Surrogate-model predictions

## SrCN<sub>2</sub>(01-12) with a RuB<sub>2</sub>(110) overlayer
ML-predicted r2SCAN+rVV10 results
remark: this method failed a lab check: work of separation
interfacial work of separation: 1.46 J m-2

## La(001) on OsO2(110) (rutile structure)
ML-predicted r2SCAN+rVV10 results
remark: this method has passed no lab check, and failed one on pairs that react
interfacial work of separation: 4.59 J m-2

## Fm-3m Al(100) on R-3m Ba3As2O8(01-15)
ML-predicted r2SCAN+rVV10 results
remark: this method failed a lab check: work of separation
interfacial work of separation: 0.81 J m-2

## LaMg<sub>2</sub>(100) with a NdSe(100) overlayer
ML-predicted r2SCAN+rVV10 results
interfacial work of separation: 1.23 J m-2

## CrB<sub>4</sub>(101) with a Bi(0001) overlayer
ML-predicted r2SCAN+rVV10 results
interfacial work of separation: 1.06 J m-2

## MgTe<sub>2</sub>O<sub>5</sub>(010) with a NbSe<sub>2</sub>(0001) overlayer
ML-predicted r2SCAN+rVV10 results
remark: this method failed a lab check: work of separation
interfacial work of separation: 0.36 J m-2

## GaAs(100) with a Cr<sub>3</sub>C<sub>2</sub>(001) overlayer
ML-predicted r2SCAN+rVV10 results
remark: this method failed a lab check: work of separation
interfacial work of separation: 2.68 J m-2

## LaN(100) with a Pt<sub>2</sub>Si<sub>3</sub>(10-10) overlayer
ML-predicted r2SCAN+rVV10 results
remark: this method failed a lab check: work of separation
interfacial work of separation: 1.97 J m-2